Surrogate-model predictions

Crystal; Symmetry; System; Method; Result
zinc-blende CdTe; -; extra, interstitial C atom beside a missing Cd atom; ML-estimated HSE06; binding energy in the neutral charge state 1.8 eV
β-Si3N4; -; first-neighbour pair formed by a vacancy left by a missing Si atom and P substituting for N; surrogate HSE06; pair binding energy (P_N(0) + v_Si(-3) → P_N–v_Si(-3)) 2.48 eV
monoclinic HfO2; P21/c; Re replacing a Hf atom paired with a Li_i interstitial; ML-HSE06; binding energy of the complex formed via Re_Hf(-1) + Li_i(+1) → Re_Hf–Li_i(0) 0.6 eV
silicon; -; aluminum in place of one silicon atom next to a Ga_Si substitution; surrogate HSE06; energy lowering upon pairing, Al_Si(-1) + Ga_Si(-1) + h⁺ → Al_Si–Ga_Si(-1) 0.19 eV
wurtzite GaN; -; complex of Sn substituting for Ga and a Li atom at an interstitial site; estimated HSE06; binding energy (Fermi level at the conduction band's bottom) -0.13 eV
4H-SiC; -; interstitial C atom with one Bi atom in place of a host C atom as its nearest neighbour; estimated HSE06; binding energy at E_F = the valence band's top -0.56 eV
hexagonal La2O3; P-3m1; C occupying one O site immediately neighbouring one F atom in an interstitial position; surrogate HSE06; energy released by the reaction C_O(-2) + F_i(-1) → C_O–F_i(-3) -0.03 eV
cubic CaF2; -; complex of substitutional Ge on the Ca sublattice and Na substituting for Ca; ML-HSE06; binding energy (positive if they attract) (Ge_Ca(-2) + Na_Ca(-1) → Ge_Ca–Na_Ca(-3)) -0.58 eV
sinoite (Si2N2O); -; complex of F substituting for O and an extra, interstitial Li atom; ML-HSE06; binding energy (positive if they attract) (F_O(-1) + Li_i(+1) → F_O–Li_i(0)) 1.6 eV
2H-MoS2; -; interstitial Be with Al on the Mo sublattice as its nearest neighbour; estimated HSE06; E_B (neutral) 3.71 eV
wurtzite ZnO; P63mc; Be_i defect with one Na atom in place of a host Zn atom as its nearest neighbour; surrogate HSE06; binding energy (positive if they attract) (between neutral defects) 4.11 eV
zinc-blende GaP; F-43m; nearest-neighbour configuration of S occupying one P site and the O_i defect; ML-HSE06; charge-conserving binding energy for S_P(+1) + O_i(0) → S_P–O_i(+1) 0.16 eV
bixbyite Y2O3; -; O monovacancy as a nearest neighbour of interstitial C; estimated HSE06; E_B (neutral) 2.91 eV
ceria (CeO2); -; Zr_Ce-O_i pair; ML-predicted HSE06; energy released by the reaction Zr_Ce(0) + O_i(+2) → Zr_Ce–O_i(+2) 0.51 eV
rhombohedral LaAlO3; R-3c; interstitial Cl beside Y substituting for Al; ML-estimated HSE06; binding energy (positive if they attract) (Y_Al(0) + Cl_i(+1) → Y_Al–Cl_i(+1)) 0.43 eV
2H-AlN; -; Mn on Al's site next to a vacancy of Al; ML-predicted HSE06; charge-conserving binding energy for Mn_Al(+1) + v_Al(0) → Mn_Al–v_Al(+1) 0.84 eV
m-ZrO2; -; Cl on O's site next to Hf on Zr's site; ML-estimated HSE06; charge-neutral pair binding energy 0.09 eV
zinc-blende GaAs; -; Be on the Ga site paired with a P atom occupying a Ga site; ML-estimated HSE06; binding energy (positive if they attract) (between neutral defects) 1.22 eV
alpha-Al2O3; R-3c; complex of an extra, interstitial chromium atom and a K_i interstitial; ML-HSE06; charge-neutral pair binding energy 1.65 eV
SiGe, ordered as zinc blende (the real alloy is random); -; substitutional Y on the Ge site directly beside a single Ta atom replacing Si; ML-predicted HSE06; binding energy (positive if they attract) (between neutral defects) 1.28 eV
α-quartz GeO2; P3121; substitutional Be on the Ge sublattice paired with Sr on the Ge site; surrogate HSE06; binding energy of the complex formed via Be_Ge(0) + Sr_Ge(0) → Be_Ge–Sr_Ge(0) 2.84 eV
monoclinic gallium(III) oxide; -; vanadium interstitial next to the Cu interstitial; estimated HSE06; pair binding energy (positive if bound) for (Cu(i)-vanadium(i))^• formed from Cu(i)^• + vanadium(i)^× 0.59 eV
ZrSiO4; I41/amd; P on the Si site next to interstitial Cu; estimated HSE06; binding energy (positive if they attract) (between neutral defects) 2.15 eV
crystalline InGaZnO4, with Ga and Zn ordered in rows; -; Be on In's site next to P on Ga's site; surrogate HSE06; binding energy (attraction positive) for Be_In(0) + P_Ga(+2) → Be_In–P_Ga(+2) 0.25 eV